| crystal | space group | system | functional | remark | result |
|---|---|---|---|---|---|
| Ag₂CoScF₇ | Imma | - | ML-r²SCAN+U+rVV10 | - | bulk modulus 81 GPa |
| Bi₁₂SnO₂₀ | I23 | vanadium substituting for Sn | an ML model of the study of a defect (r²SCAN, against HSE06's band edges, with one trapped carrier's self-interaction removed) | further charges may be stable | defect's formation energy in mid-gap, under the growth that favours it -1.30 eV |
| RbSeS | P-1 | - | ML-r²SCAN+rVV10 | - | shear modulus 6.4 GPa |
| amorphous Hf45La26Zr17Nb12 oxide | - | - | ML-r²SCAN | a learned potential made the glass | static dielectric constant 22.1 |
| amorphous 55ZrO₂-18WO₃-16HfO₂-11TeO₂ (mol%) | - | - | ML-r²SCAN | a learned potential made the glass | static dielectric constant 18.6 |
| Mo/ZnO (10-10) | - | - | ML-r²SCAN | - | interface energy 1.42 J/m² |
| La2TaSi3 | R-3m | - | ML-r²SCAN | - | predicted band gap 0.00 eV |
| Sn (100) on a LiYF₄ (101) substrate | - | - | ML-r²SCAN+rVV10 | this method failed a lab check | work of separation 0.28 J/m² |
| Cr2VSe4 | C2/m | - | ML-r²SCAN | - | static permittivity 14.3 |
| Cs₂LiScI₆ | C2/m | - | ML-r²SCAN+rVV10 | - | mean electron mass 2.58 m_e |
| Ir(111) on BaSO4(001) (baryte structure) | - | - | ML-r²SCAN+rVV10 with HSE06 band edges | - | electron barrier 4.75 eV |
| YCu₃O₆(111) surface | Ia-3 | from the bulk band edges | ML-HSE06 | - | ionization energy 7.05 eV |